## MgMoRu2 (P4/mmm)
ML-r2SCAN results
imaginary part of the interband dielectric function at 5 eV: 10.8

## Au₂CaGaRu (I-4m2)
ML-r2SCAN results
imaginary part of the interband dielectric function at 5 eV: 5.59

## Lu2Mo17 (R-3m)
ML-r2SCAN results
imaginary part of the interband dielectric function at 5 eV: 14.9

## AgEuSi (P2₁3)
ML-r2SCAN results
imaginary part of the interband dielectric function at 5 eV: 5.77

## InOY₄Zn (Cmcm)
ML-r2SCAN results
imaginary part of the interband dielectric function at 5 eV: 5.64

## Eu10ScNbGePd4Ru (F-43m)
ML-r2SCAN results
imaginary part of the interband dielectric function at 5 eV: 5.27

## CoZnZr₂ (P4/mmm)
ML-r2SCAN results
imaginary part of the interband dielectric function at 5 eV: 9.1

## Pd₅Pt₆Zr (Immm)
ML-r2SCAN results
imaginary part of the interband dielectric function at 5 eV: 6.01